Values estimated by a neural network for known or invented materials.

- AsBrCo₂O₄ (P2₁/m, no. 11): ML-r2SCAN+U largest magnetic moment from the spin density integrated over an atomic sphere 2.55 μB
- Ta10TiMn6Co6B6 (C2): ML-r²SCAN largest magnetic moment from the spin density integrated over an atomic sphere 1.86 μB